# Output of a DFT surrogate for materials that may not exist (not simulated directly)

With ML-r2SCAN, we obtain for Li3SrP2 in C2/m a VB1–VB2 splitting of 0.164 eV. Calculations on rhombohedral PNO3 in R3m, rhombohedral with ML-r2SCAN yield a VB1–VB2 splitting of 0.082 eV. With ML-r2SCAN+rVV10, we obtain for C14H13BrN2PdSi in P-1 a VB1–VB2 splitting of 0.043 eV. With ML-r2SCAN+rVV10, we obtain for CaAgBiTe3 in P21/m a VB1–VB2 splitting of 0.159 eV. With ML-r2SCAN+rVV10, we obtain for orthorhombic ordered Cs0.75K0.25Cl in Cmmm, orthorhombic a VB1–VB2 splitting of 0.000 eV. With ML-r2SCAN+rVV10, we obtain for triclinic InI2Cl in P1, triclinic a VB1–VB2 splitting of 0.044 eV. Calculations on RbSnCl2F in P21/m with ML-r2SCAN+rVV10 yield a VB1–VB2 splitting of 0.174 eV. With ML-r2SCAN+rVV10, we obtain for orthorhombic C2H8N2O3 in Pna21, orthorhombic a VB1–VB2 splitting of 0.000 eV. Calculations on NbO(PO4) in P21/c with ML-r2SCAN yield a VB1–VB2 splitting of 0.002 eV. Calculations on orthorhombic NaSbSeO2F6 in Immm, orthorhombic with ML-r2SCAN yield a VB1–VB2 splitting of 0.047 eV. Calculations on orthorhombic Li2CaI3Br in Cccm, orthorhombic with ML-r2SCAN+rVV10 yield a VB1–VB2 splitting of 0.032 eV. With ML-r2SCAN+rVV10, we obtain for monoclinic C21H15FO2S in P21, monoclinic a VB1–VB2 splitting of 0.002 eV. Calculations on tetragonal zinc tin tungsten nitride Zn2SnWN4 in I-4, tetragonal with ML-r2SCAN yield a VB1–VB2 splitting of 1.521 eV. Calculations on cubic Ag7PS6 in P213, cubic with ML-r2SCAN yield a VB1–VB2 splitting of 0.002 eV. With ML-r2SCAN, we obtain for trigonal lanthanum zirconium fluoride LaZr7F31 in P3121, trigonal a VB1–VB2 splitting of 0.000 eV. With ML-r2SCAN+rVV10, we obtain for monoclinic C13H17Cl2SeO in P21, monoclinic a VB1–VB2 splitting of 0.008 eV.